Estimated by a model fitted to DFT

ML-estimated HSE06 run on 4H-SiC in P63mc, Al on C's site next to Se on C's site finished: binding energy (positive if they attract) (Al_C(-1) + Se_C(+1) → Al_C–Se_C(0)) = 0.56 eV
ML-estimated HSE06 run on monoclinic HfO2 in P21/c, No. 14, pair made of a phosphorus substitutional on oxygen and a hafnium vacancy finished: binding energy (positive if they attract) (P_O(-1) + v_Hf(-4) → P_O–v_Hf(-5)) = 0.11 eV